Learned estimates of DFT results for possibly hypothetical materials (not simulated directly):

According to ML-r2SCAN with HSE06 band edges, VSn2 on ZnTe(110) (remark: this method failed a lab check) has an n-type SBH of 1.30 eV. According to ML-r2SCAN with HSE06 band edges, a barium substitutional on cesium in Ag4Cs2S3 [C2/m, monoclinic] (at the defect's most favorable μ limit) (remark: further charges may be stable) has a formation energy (EF = Eg/2) of 0.90 eV. At the ML-r2SCAN with HSE06 band edges level, an indium substitutional on zinc in AgGaO4Zn2 [I-42m, tetragonal] (remark: further charges may be stable) shows a (+/0) thermodynamic transition level above the valence band edge of 1.59 eV. At the ML model of the study of adsorption in HSE06 (starting from r2SCAN's structures) level, a (001) slab of dihafnium sulfide (Hf2S) [C2/m, monoclinic] shows a ΔE_H* (HSE06) of -1.04 eV.